Neural-network predictions for known or invented materials (not first-principles results)

Task: estimate the ML-r²SCAN+rVV10 result for Cmce Bi2TeO6(010) on P63/mmc WSe2(0001) (remark: this method failed a lab check).
Answer: ideal work of separation (W_sep) 0.35 J/m²